Output of a DFT surrogate for possibly hypothetical materials:

With ML-DFT (r2SCAN), we obtain for the (100) surface of Eu2ZnO4 (Pbam) an ionization energy of 4.80 eV.
With ML-DFT (r2SCAN), we obtain for SrGeAs2(110) (I-42d) an ionization energy of 3.99 eV.